Values estimated by a neural network for possibly hypothetical materials (not simulated directly).

ML-r²SCAN+rVV10 with HSE06 band edges run on In(101) in contact with rock salt-type KBr(001) finished: Schottky barrier to the conduction band = 2.29 eV